Predictions of a model fitted to DFT for materials that may not exist:

ML-DFT-r2SCAN gives KBa2NdF8 in I-4m2, no. 119 a formation energy of -3.92 eV per atom.
ML-r²SCAN+rVV10 gives RbAg in R-3m, no. 166 a formation energy of 0.11 eV per atom.
ML-DFT-r2SCAN predicts that Ba3Ra2Y3 in Immm, no. 71 has a formation energy of 0.12 eV per atom.
ML-r²SCAN+rVV10 predicts that MnTl2AlSe6 in C2/c, no. 15 has a formation energy of -0.54 eV per atom.